Estimated by a model fitted to DFT

surrogate r2SCAN+rVV10 gives P4/mbm Nb3B2(110) on I41/amd MoB(001) a work of separation (WoS) of 4.99 J m⁻².